Estimates only: a machine-learned model predicted what each named method would give, and no value below is a calculation or measurement. Some random noise has been added.

The complex binding energy (neutral pair from neutral constituents, positive means attraction) for Bi on Ge's site next to interstitial Cr in diamond-cubic Ge (Fd-3m), according to surrogate hybrid DFT (HSE06), is 0.2 eV.
We consider substitutional In neighboring Ag in an interstitial position in diamond-cubic Ge (Fd-3m), for which the surrogate hybrid DFT (HSE06) pair binding energy (isolated defects minus complex) for neutral defects is about 1.2 eV.
The surrogate hybrid DFT (HSE06) prediction for the pairing energy for neutral defects (positive means attraction) of Sb on Ge's site next to interstitial Cu in diamond-cubic Ge (Fd-3m) is 0.5 eV.
Q: What is the surrogate hybrid DFT (HSE06) E_b (> 0 is attractive) for neutral defects for a defect pair of La at the Ge position and Co at an interstitial site (La_Ge–Co_i) in zinc-blende GeSi (ordered alloy structure)? A: 2.36 eV.
For a single GaAs2V defect in Ge, the overall cluster binding energy (all species neutral, positive when more stable than the fully separated parts) expected from surrogate hybrid DFT (HSE06) is about 3.7 eV.
Surrogate hybrid DFT (HSE06) puts the sequential binding energy (energy with which the preformed neutral cluster holds one further neutral interstitial) for the complex formed when the Mn_i defect joins the Ga4V complex in diamond-cubic Ge (Fd-3m) at about 2.2 eV.
The value we adopt for the surrogate hybrid DFT (HSE06) pair binding energy for neutral pair from neutral constituents (positive = bound) of Pt at the Si position next to a H interstitial defect in zinc-blende SiGe (ordered mixed crystal) is 1.8 eV.
The value we adopt for the surrogate hybrid DFT (HSE06) binding energy (positive if they attract) (between neutral defects) of Ta at the Ge position paired with an interstitial Mn atom in zinc-blende SiGe (compositionally ordered alloy) is 1.4 eV.
At the surrogate hybrid DFT (HSE06) level, the binding energy for neutral pair from neutral constituents (isolated defects minus complex) for the N–C complex (N_{Ge}–C_{Ge}) in zinc-blende SiGe (long-range-ordered alloy) is 0.2 eV.
